Machine-learning estimates for materials that may not exist (not calculations)

ML-HSE06+SOC gives the interface of InGaAs (In content 37.5%) with CdSe on a (001) GaAs substrate (remark: this method failed a lab check) an electron barrier from the first layer into the second of -0.2 eV. ML-HSE06+SOC predicts that the interface of InAsSb (Sb content 6.25%) with InAlAs (In content 43.75%) on a (001) InP substrate (remark: this method failed a lab check) has an electron barrier from the first layer into the second of 0.8 eV. ML-HSE06+SOC gives the interface of AlAsSb (Sb content 37.5%) with GaAlSb (Ga content 68.75%) on a (001) Al₀.₃₁₂₅Ga₀.₆₈₇₅Sb substrate (remark: this method failed a lab check) an electron barrier from the first layer into the second of 0.3 eV. ML-HSE06+SOC gives the interface of InAlAs (In content 87.5%) with GaAsSb (Sb content 87.5%) on a (001) InP substrate (remark: this method failed a lab check) an electron barrier from the first layer into the second of 0.8 eV. ML-HSE06+SOC predicts that the interface of In₀.₈₁₂₅Ga₀.₁₈₇₅As₀.₈₇₅Sb₀.₁₂₅ with AlGaSb (Al content 50%) on a (001) GaAs₀.₀₆₂₅Sb₀.₉₃₇₅ substrate (remark: this method failed a lab check) has an electron barrier from the first layer into the second of 1.3 eV. ML-HSE06+SOC gives the interface of InAlAs (In content 12.5%) with Zn₀.₂₅Cd₀.₂₅Mg₀.₅S on a (110) Ge substrate (remark: this method failed a lab check) an electron barrier from the first layer into the second of -0.2 eV. ML-HSE06+SOC predicts that the interface of Al₀.₉₃₇₅Ga₀.₀₆₂₅As₀.₇₅P₀.₂₅ with InAsP (P content 87.5%) on a (001) InP substrate (remark: this method failed a lab check) has an electron barrier from the first layer into the second of -0.3 eV. ML-HSE06+SOC predicts that In0.5Ga0.5P/In0.375Al0.3125Ga0.3125P on GaAs(001) (remark: this method failed a lab check) has an electron barrier from the first layer into the second of 0.0 eV. ML-HSE06+SOC predicts that the interface of Hg₀.₃₁₂₅Zn₀.₃₇₅Cd₀.₃₁₂₅S with AlGaAs (Al content 18.75%) on a (001) Si₀.₇₅Ge₀.₂₅ substrate (remark: this method failed a lab check) has an electron barrier from the first layer into the second of 0.9 eV. ML-HSE06+SOC predicts that the interface of InGaP (In content 37.5%) with In₀.₁₂₅Al₀.₃₁₂₅Ga₀.₅₆₂₅As₀.₈₇₅Sb₀.₁₂₅ on a (001) GaAs substrate (remark: this method failed a lab check) has an electron barrier from the first layer into the second of -0.1 eV. ML-HSE06+SOC predicts that In0.1875Ga0.8125As0.375P0.625/In0.9375Ga0.0625P on Hg0.3125Mg0.6875S(110) (remark: this method failed a lab check) has an electron barrier from the first layer into the second of -0.1 eV. ML-HSE06+SOC predicts that Al0.6875Ga0.3125As0.5P0.5/Al0.25Ga0.75As on AlAs0.3125P0.6875(110) (remark: this method failed a lab check) has an electron barrier from the first layer into the second of 0.2 eV. ML-HSE06+SOC gives Al0.9375Ga0.0625As/MgSe on InP(001) (remark: this method failed a lab check) an electron barrier from the first layer into the second of 0.2 eV. ML-HSE06+SOC gives In0.0625Al0.9375As0.0625P0.9375/In0.125Al0.75Ga0.125As0.5Sb0.5 on In0.75Al0.25As(001) (remark: this method failed a lab check) an electron barrier from the first layer into the second of 0.7 eV. ML-HSE06+SOC gives the interface of AlAsP (P content 68.75%) with In₀.₈₁₂₅Al₀.₁₂₅Ga₀.₀₆₂₅As on a (001) GaP substrate (remark: this method failed a lab check) an electron barrier from the first layer into the second of -0.2 eV. ML-HSE06+SOC gives the interface of HgCdS (Hg content 43.75%) with In₀.₅₆₂₅Al₀.₂₅Ga₀.₁₈₇₅As on a (001) GaSb substrate (remark: this method failed a lab check) an electron barrier from the first layer into the second of 0.4 eV. ML-HSE06+SOC gives Ge/In0.6875Ga0.3125P on GaAs(001) (remark: this method failed a lab check) an electron barrier from the first layer into the second of 0.0 eV. ML-HSE06+SOC predicts that InP/Hg0.0625Zn0.9375S0.8125Te0.1875 on InP(110) (remark: this method failed a lab check) has an electron barrier from the first layer into the second of 0.0 eV. ML-HSE06+SOC predicts that the interface of ZnSTe (Te content 56.25%) with ZnMgSe (Zn content 75%) on a (001) GaAs₀.₆₂₅P₀.₃₇₅ substrate (remark: this method failed a lab check) has an electron barrier from the first layer into the second of -0.3 eV. ML-HSE06+SOC predicts that the interface of In₀.₄₃₇₅Al₀.₅Ga₀.₀₆₂₅As with GaAs on a (001) GaAs substrate (remark: this method failed a lab check) has an electron barrier from the first layer into the second of -0.1 eV. ML-HSE06+SOC gives the interface of Hg₀.₁₂₅Zn₀.₈₇₅Se₀.₆₂₅Te₀.₃₇₅ with In₀.₁₂₅Al₀.₆₈₇₅Ga₀.₁₈₇₅As₀.₁₂₅P₀.₈₇₅ on a (110) InP substrate (remark: this method failed a lab check) an electron barrier from the first layer into the second of 0.1 eV. ML-HSE06+SOC gives the interface of AlAsP (P content 50%) with AlGaAs (Al content 50%) on a (001) GaAs substrate (remark: this method failed a lab check) an electron barrier from the first layer into the second of 0.5 eV. ML-HSE06+SOC predicts that the interface of AlGaP (Al content 93.75%) with ZnSe on a (110) GaAs substrate (remark: this method failed a lab check) has an electron barrier from the first layer into the second of 0.1 eV. ML-HSE06+SOC gives Al0.875Ga0.125Sb/In0.9375Ga0.0625As0.8125Sb0.1875 on AlSb(001) (remark: this method failed a lab check) an electron barrier from the first layer into the second of -1.4 eV. ML-HSE06+SOC predicts that the interface of GeSn (Sn content 9.375%) with SiGe (Ge content 25%) on a (001) Si₀.₂₅Ge₀.₇₅ substrate (remark: this method failed a lab check) has an electron barrier from the first layer into the second of -0.5 eV. ML-HSE06+SOC predicts that the interface of SiGe (Ge content 71.875%) with AlGaAs (Al content 43.75%) on a (110) GaAs substrate (remark: this method failed a lab check) has an electron barrier from the first layer into the second of 0.4 eV. ML-HSE06+SOC predicts that Al0.5Ga0.5Sb/In0.875Ga0.125As0.9375P0.0625 on GaSb(001) (remark: this method failed a lab check) has an electron barrier from the first layer into the second of -1.3 eV. ML-HSE06+SOC gives CdSe/In0.3125Ga0.6875As0.25Sb0.75 on CdTe(001) (remark: this method failed a lab check) an electron barrier from the first layer into the second of 0.0 eV. ML-HSE06+SOC predicts that the interface of AlGaAs (Al content 18.75%) with In₀.₁₂₅Al₀.₁₂₅Ga₀.₇₅As on a (110) InP substrate (remark: this method failed a lab check) has an electron barrier from the first layer into the second of -0.1 eV. ML-HSE06+SOC gives In0.5Ga0.5P/In0.6875Al0.3125P on InP(001) (remark: this method failed a lab check) an electron barrier from the first layer into the second of 0.2 eV. ML-HSE06+SOC predicts that the interface of In₀.₂₅Al₀.₆₈₇₅Ga₀.₀₆₂₅As₀.₇₅P₀.₂₅ with AlGaAs (Al content 75%) on a (001) GaP₀.₉₃₇₅Sb₀.₀₆₂₅ substrate (remark: this method failed a lab check) has an electron barrier from the first layer into the second of 0.1 eV. ML-HSE06+SOC gives ZnSe/Al0.6875Ga0.3125As0.625Sb0.375 on GaAs(001) (remark: this method failed a lab check) an electron barrier from the first layer into the second of 0.2 eV.